Estimated by a model fitted to DFT

We ran ML-r2SCAN+rVV10 on the δ-NbN (100)/ε-GaSe (0001) interface (remark: this method failed a lab check: work of separation) and found that its work of separation (WoS) is 0.77 J m-2.
We ran ML-r2SCAN+rVV10 on the WC (10-10)/PrCd (111) interface and found that its work of separation (WoS) is 3.1 J m-2.